Estimates from a network trained on simulations for known or invented materials:

Q: What does ML-r²SCAN give for the (111) Mo$_{16}$O$_{64}$SnZr$_7$ surface (#12) (from the bulk band edges)?
A: The ionisation energy is 8.45 eV.

Q: What does ML-HSE give for the (110) IRb surface (#221) (from the bulk band edges)?
A: The ionisation energy is 5.72 eV.

Q: What does ML-HSE give for the (010) LiNa$_3$O$_6$Zr$_2$ surface (#12) (from the bulk band edges)?
A: The ionisation energy is 6.04 eV.

Q: What does ML-HSE give for the (010) GePbS$_8$Sn$_6$ surface (#8) (from the bulk band edges)?
A: The ionisation energy is 4.87 eV.

Task: estimate the ML-r²SCAN+rVV10 result for the (100) CdCl$_3$Rb surface (#62) (from the bulk band edges).
Answer: ionisation energy 7.64 eV

Q: What does ML-HSE give for the (111) Ba$_4$HfP$_4$ surface (#137) (from the bulk band edges)?
A: The ionisation energy is 2.85 eV.

Task: estimate the ML-HSE result for the (10$\bar{2}$) X1-Lu$_2$O$_5$Si surface (from the bulk band edges).
Answer: ionisation energy 7.73 eV

Task: estimate the ML-r²SCAN result for the (111) CrN surface (#225) (from the bulk band edges).
Answer: ionisation energy 5.08 eV